Estimates, from a fitted model

For each compound: ML-estimated Debye temperature [kelvin]; ML-estimated formation enthalpy [eV/at.]; ML-estimated highest phonon frequency [cm⁻¹]
Ba0.96Sr0.04Pb3: 131 -0.48 123
TaNbB: 494 -0.59 578
KTa2S6: 193 -1.1 437
cubic Co1.53Fe0.47CrGa [F-43m]: 392 -0.15 261
EuRu2: 216 -0.13 236
RhTiTe5: 187 -0.53 257
LuMnPd: 233 -0.60 224
CuIr2Te3.6S0.4: 165 -0.28 284
YNiBi0.7Sb0.3: 302 -0.8 195
As2FeSn: 296 -0.15 264
SbRhSe: 329 -0.63 255
In2Ta3N: 274 -0.45 522
FeTe2Au2: 153 -0.08 202
CuSnAsF: 218 -0.9 284
MnCuS2: 267 -0.63 342
LaOs4Sn12: 258 -0.17 220
LaCoB: 280 -0.36 635
PbB2S4: 250 -0.53 913
tetragonal GdSi2Os2 [I4/mmm]: 318 -0.70 426
tetragonal Al4Te3Pb [I4/mcm]: 194 -0.39 347
SPdGe [P-62m]: 338 -0.52 366
BaS2P2: 249 -1.2 513
SrGd2Ti3S10: 323 -1.8 401
Ta4Pt3Te16: 164 -0.36 206
Be2Al: 817 -0.01 609
Mo0.1Re0.9: 381 -0.01 175
Cr0.9Fe0.1: 571 0.07 332
Zn2CuBiSe4: 212 -0.53 216
ZnGeAsP3: 360 -0.18 411
SrSb2: 203 -0.70 165
NaMg3FeMo5O20: 397 -2.2 967
CrPd4: 295 -0.10 212